Estimated by a model fitted to DFT

## GaSb, Pd on interstitial sites with charge 0, zinc-blende
ML-HSE06 results
migration barrier: 0.28 eV

## ZnSe [F-43m], interstitial Ga in charge state +3, zinc-blende
ML-predicted r2SCAN results
rate-limiting migration barrier: 1.24 eV

## Cu2O [Pn-3m], Cr interstitial carrying total charge +2, cuprite
estimated HSE06 results
hopping barrier for long-range diffusion: 0.64 eV

## zinc-blende CdTe, Re on Cd moving with a neighbouring V_Cd in the -1 charge state
surrogate r2SCAN results
migration barrier: 1.7 eV

## SiC, mobile interstitial N in charge state -2, 3C
ML-HSE06 results
migration barrier: 2.32 eV

## monoclinic ZrO2, interstitial Hf atoms carrying total charge 0
ML-predicted r2SCAN results
migration energy: 2.58 eV

## Si [Fd-3m], Cd_i with charge 0, diamond-cubic
estimated r2SCAN results
long-range migration barrier: 0.84 eV

## BeO [P63mc], Sb migration by the interstitial mechanism, wurtzite, charge +1
ML-predicted r2SCAN results
migration enthalpy: 1.44 eV

## C [Fd-3m], 0 state of diffusing O interstitials, diamond-cubic
estimated r2SCAN results
diffusion barrier: 3.34 eV

## β-Si3N4, interstitial Ti atom in the 0 charge state
ML-estimated r2SCAN results
rate-limiting migration barrier: 0.56 eV

## TiO2 [I41/amd], migration of interstitial chromium, anatase, charge +6
ML-estimated HSE06 results
migration barrier: 2 eV

## Al2O3 [C2/m], Sb_Al–V_Al complex carrying total charge -3, θ-phase
ML-predicted HSE06 results
migration energy: 2.81 eV

## β-Ga2O3, +1 state of Br_O with a neighbouring V_O
ML-r2SCAN results
long-range migration barrier: 3.7 eV

## rutile GeO2, 0 state of interstitial C
estimated r2SCAN results
migration barrier: 1.53 eV

## ZrSiO4 [I41/amd], interstitial Ta atoms carrying total charge +2, zircon-type
ML-r2SCAN results
migration barrier: 0.47 eV